Rough figures, taken from calculations and perturbed at random

We ran approximate HSE06 on a nearest-neighbor pair of a vacant Al site and Ca replacing an Al atom in 2H-AlN (remark: the host may rearrange around Ca_Al–v_Al(-1); Ca_Al–v_Al can rearrange into a lower defect) and found that its (-1/-2) level measured from the valence band maximum is 2.24 eV.

We ran approximate HSE06 on magnesium in place of one tin atom in cassiterite (SnO2) and found that its transition level above valence band (0/-1) is 0.86 eV.